Learned estimates of DFT results for known or invented materials (not first-principles results):

According to ML-r²SCAN, Mg3Pd (Pm-3m) has a ρ<sub>0λ</sub> product of 10 ×10⁻¹⁶ Ω m².
At the ML-r²SCAN level, Cu<sub>2</sub>TeF (R-3m) shows a ρ<sub>0λ</sub> product of 15 ×10⁻¹⁶ Ω m².
At the ML-r2SCAN+rVV10 level, Sc<sub>4</sub>GeTe<sub>3</sub> (R-3m) shows a ρ<sub>0λ</sub> product of 23 ×10⁻¹⁶ Ω m².
According to ML-r²SCAN, La<sub>6</sub>Ce<sub>2</sub>InP<sub>9</sub>Pd<sub>5</sub> (P2<sub>1</sub>/c) has a ρ<sub>0λ</sub> product of 85 ×10⁻¹⁶ Ω m².
At the ML-r²SCAN level, AlAu<sub>5</sub>Hf<sub>6</sub> (Immm) shows a ρ<sub>0λ</sub> product of 14 ×10⁻¹⁶ Ω m².
At the ML-r²SCAN level, Zn<sub>3</sub>Pt<sub>2</sub>Sr<sub>3</sub> (P6<sub>3</sub>cm) shows a ρ<sub>0λ</sub> product of 28 ×10⁻¹⁶ Ω m².
According to ML-r²SCAN, Cr2Rh2C (R-3m) has a ρ<sub>0λ</sub> product of 10 ×10⁻¹⁶ Ω m².
According to ML-r²SCAN, Zn<sub>3</sub>Sr<sub>2</sub> (R-3m) has a ρ<sub>0λ</sub> product of 17 ×10⁻¹⁶ Ω m².
At the ML-r²SCAN level, RhZn<sub>3</sub>Mg<sub>4</sub> (I4/mmm) shows a ρ<sub>0λ</sub> product of 12 ×10⁻¹⁶ Ω m².
At the ML-r²SCAN level, Mn<sub>4</sub>NiBi<sub>2</sub>BIr<sub>4</sub> (P4mm) shows a ρ<sub>0λ</sub> product of 28 ×10⁻¹⁶ Ω m².
According to ML-r²SCAN, Zn<sub>5</sub>CoTi<sub>6</sub> (Cmmm) has a ρ<sub>0λ</sub> product of 38 ×10⁻¹⁶ Ω m².
According to ML-r²SCAN, Pt<sub>5</sub>Ir<sub>2</sub>Rh<sub>5</sub> (C2/m) has a ρ<sub>0λ</sub> product of 5.7 ×10⁻¹⁶ Ω m².
According to ML-r²SCAN, Ga<sub>3</sub>RuHf<sub>2</sub> (P6<sub>3</sub>/mmc) has a ρ<sub>0λ</sub> product of 21 ×10⁻¹⁶ Ω m².
According to ML-r²SCAN, AuLaCaGe<sub>2</sub> (C2/m) has a ρ<sub>0λ</sub> product of 41 ×10⁻¹⁶ Ω m².
According to ML-r²SCAN, MgAu<sub>3</sub>Sb<sub>2</sub> (Pm) has a ρ<sub>0λ</sub> product of 16 ×10⁻¹⁶ Ω m².
According to ML-r²SCAN, IrSc<sub>15</sub>C<sub>8</sub> (P3m1) has a ρ<sub>0λ</sub> product of 51 ×10⁻¹⁶ Ω m².
At the ML-r²SCAN level, Pb<sub>3</sub>RhGa<sub>5</sub> (Cmmm) shows a ρ<sub>0λ</sub> product of 16 ×10⁻¹⁶ Ω m².
According to ML-r²SCAN, Pd<sub>3</sub>Ir<sub>2</sub>Rh<sub>4</sub> (C2/m) has a ρ<sub>0λ</sub> product of 7 ×10⁻¹⁶ Ω m².
At the ML-r2SCAN+rVV10 level, Sr3NiZn2 (Pnma) shows a ρ<sub>0λ</sub> product of 31 ×10⁻¹⁶ Ω m².
According to ML-r²SCAN, Sc<sub>11</sub>Zn<sub>3</sub>CuP<sub>6</sub>Au (P2<sub>1</sub>/c) has a ρ<sub>0λ</sub> product of 30 ×10⁻¹⁶ Ω m².
According to ML-r²SCAN, Hf7S (Fm-3m) has a ρ<sub>0λ</sub> product of 15 ×10⁻¹⁶ Ω m².
According to ML-r²SCAN, ZnFe<sub>2</sub>La<sub>3</sub> (Cmmm) has a ρ<sub>0λ</sub> product of 17 ×10⁻¹⁶ Ω m².
According to ML-r²SCAN, Ru<sub>4</sub>NiZn<sub>7</sub>Al<sub>5</sub> (P4/mmm) has a ρ<sub>0λ</sub> product of 17 ×10⁻¹⁶ Ω m².
At the ML-r²SCAN level, PaPS (P4/nmm) shows a ρ<sub>0λ</sub> product of 25 ×10⁻¹⁶ Ω m².
At the ML-r²SCAN level, Zn<sub>3</sub>CaSr<sub>2</sub>Si<sub>4</sub> (P-4m2) shows a ρ<sub>0λ</sub> product of 27 ×10⁻¹⁶ Ω m².
At the ML-r²SCAN level, BiNiHf (R32) shows a ρ<sub>0λ</sub> product of 21 ×10⁻¹⁶ Ω m².
According to ML-r²SCAN, Zn<sub>2</sub>Al<sub>9</sub>Ca<sub>3</sub> (Immm) has a ρ<sub>0λ</sub> product of 18 ×10⁻¹⁶ Ω m².
At the ML-r²SCAN level, CuNiBa<sub>2</sub>As<sub>2</sub> (P-6m2) shows a ρ<sub>0λ</sub> product of 29 ×10⁻¹⁶ Ω m².
According to ML-r²SCAN, Bi<sub>5</sub>LiS<sub>6</sub> (C2/m) has a ρ<sub>0λ</sub> product of 35 ×10⁻¹⁶ Ω m².
According to ML-r²SCAN, Ca2Au3Sb (Fmmm) has a ρ<sub>0λ</sub> product of 28 ×10⁻¹⁶ Ω m².
According to ML-r²SCAN, SGa<sub>4</sub>In (I4<sub>1</sub>/amd) has a ρ<sub>0λ</sub> product of 19 ×10⁻¹⁶ Ω m².
According to ML-r²SCAN, Mn<sub>6</sub>ScCa<sub>2</sub>O<sub>6</sub> (I4/mmm) has a ρ<sub>0λ</sub> product of 44 ×10⁻¹⁶ Ω m².